A fitted model's guesses for materials that may not exist (not first-principles results)

Compound	Theory	Remark	Result
InP with an a-Ti0.9Zr0.1O2 overlayer	ML-r²SCAN with hybrid band edges	a learned potential made the glass; this method failed a lab check	ΔE_c (Ti0.9Zr0.1O2 relative to InP) 1.2 eV
amorphous Ti0.7Sc0.3O1.85 on Ge	ML-r²SCAN with hybrid band edges, after melting in r²SCAN	this method failed a lab check	ΔE_c (Ti0.7Sc0.3O1.85 relative to Ge) 1.4 eV
4H-SiC with an a-Tb0.6Tm0.4O1.5 overlayer	ML-r²SCAN with hybrid band edges	a learned potential made the glass; this method failed a lab check; 4f levels left out	ΔE_c (Tb0.6Tm0.4O1.5 relative to 4H-SiC) -0.2 eV
Ge7Sn with an a-Al0.8Sc0.2O1.5 overlayer	ML-r²SCAN with hybrid band edges	a learned potential made the glass; this method failed a lab check	ΔE_c (Al0.8Sc0.2O1.5 relative to Ge7Sn) 3.3 eV
InAlAs2 with an a-Sc0.8Ti0.2O1.6 overlayer	ML-r²SCAN with hybrid band edges	a learned potential made the glass; this method failed a lab check	ΔE_c (Sc0.8Ti0.2O1.6 relative to InAlAs2) 1.4 eV
amorphous Pr0.7Dy0.3O1.5 on 4H-SiC	ML-r²SCAN with hybrid band edges	a learned potential made the glass; this method failed a lab check; 4f levels left out	ΔE_c (Pr0.7Dy0.3O1.5 relative to 4H-SiC) -0.2 eV
4H-SiC with an a-La0.5Si0.5O1.27N0.32 overlayer	ML-r²SCAN with hybrid band edges	a learned potential made the glass; this method failed a lab check	ΔE_c (La0.5Si0.5O1.27N0.32 relative to 4H-SiC) 1.4 eV
1L-WSe2 with an a-Ta0.8Zr0.2O2.4 overlayer	ML-r²SCAN with hybrid band edges	a learned potential made the glass; this method failed a lab check	ΔE_c (Ta0.8Zr0.2O2.4 relative to WSe2) 0.4 eV
SiGe3 with an a-TaDyO4 overlayer	ML-r²SCAN with hybrid band edges	a learned potential made the glass; this method failed a lab check; 4f levels left out	ΔE_c (TaDyO4 relative to SiGe3) 1.9 eV
GaN with an a-B0.8Mg0.2O1.4 overlayer	ML-r²SCAN with hybrid band edges	a learned potential made the glass; this method failed a lab check	ΔE_c (B0.8Mg0.2O1.4 relative to GaN) 4.2 eV
amorphous Ca0.6Nb0.4O1.6 on GaN	ML-r²SCAN with hybrid band edges	a learned potential made the glass; this method failed a lab check	ΔE_c (Ca0.6Nb0.4O1.6 relative to GaN) 1.5 eV
amorphous Sn0.6Zr0.4O2 on GaN	ML-r²SCAN with hybrid band edges	a learned potential made the glass; this method failed a lab check	ΔE_c (Sn0.6Zr0.4O2 relative to GaN) -0.3 eV